Estimated by a model fitted to DFT

Task: estimate the ML-estimated r2SCAN+rVV10 result for the tin(110)/bismuth selenide (0001) interface (remark: this method failed a lab check: work of separation).
Answer: ideal work of separation 0.4 J/m²

Task: estimate the ML-estimated r2SCAN+rVV10 result for the Ti₅Se₄(100)/silver aluminum telluride (101) interface (remark: this method failed a lab check: work of separation).
Answer: ideal work of separation 0.4 J/m²

Q: What does ML-estimated r2SCAN+rVV10 give for Fm-3m ScSb(100) on I41/amd Mo2N(001)?
A: The ideal work of separation is 3 J/m².

Q: What does ML-estimated r2SCAN+rVV10 give for P-31c Ti3O(10-10) on Immm Na2PtO2(011) (remark: this method failed a lab check: work of separation)?
A: The ideal work of separation is 2.5 J/m².

Task: estimate the ML-estimated r2SCAN+rVV10 result for Fm-3m TaC(100) on C2/c LaNbO4(110) (remark: this method failed a lab check: work of separation).
Answer: ideal work of separation 1 J/m²

Task: estimate the ML-estimated r2SCAN+rVV10 result for the VFeSb(110)/silver copper sulfide (010) interface.
Answer: ideal work of separation 2 J/m²

Q: What does ML-estimated r2SCAN+rVV10 give for P63/mmc Cr2AlC(0001) on P63/mmc C(0001)?
A: The ideal work of separation is 1.6 J/m².

Task: estimate the ML-estimated r2SCAN+rVV10 result for I-42d CdSnAs2(100) on Ima2 Ba2In2O5(100).
Answer: ideal work of separation 2.1 J/m²

Q: What does ML-estimated r2SCAN+rVV10 give for the LaNi₂(100)/LaZn(100) interface?
A: The ideal work of separation is 2.6 J/m².

Task: estimate the ML-estimated r2SCAN+rVV10 result for the strontium peroxide (001)/cubic zinc sulfide (100) interface.
Answer: ideal work of separation 0.5 J/m²

Q: What does ML-estimated r2SCAN+rVV10 give for the LiPb(10-11)/triclinic HZO(001) [baddeleyite (001)] interface (remark: this method failed a lab check: work of separation)?
A: The ideal work of separation is 1.5 J/m².

Q: What does ML-estimated r2SCAN+rVV10 give for the TiGa₃(101)/YNi₂(110) interface?
A: The ideal work of separation is 3.7 J/m².

Q: What does ML-estimated r2SCAN+rVV10 give for the yttrium monoselenide (100)/lanthanum copper oxyselenide (102) interface (remark: this method failed a lab check: work of separation)?
A: The ideal work of separation is 1.2 J/m².

Task: estimate the ML-estimated r2SCAN+rVV10 result for the nickel carbide (10-14)/trimolybdenum silicide (100) interface.
Answer: ideal work of separation 5 J/m²

Task: estimate the ML-estimated r2SCAN+rVV10 result for Pm-3m YZn(111) on Pmmn Cu3Al(100).
Answer: ideal work of separation 2.7 J/m²

Q: What does ML-estimated r2SCAN+rVV10 give for the YPt₂(110)/lithium antimonide (110) interface (remark: this method failed a lab check: work of separation)?
A: The ideal work of separation is 2 J/m².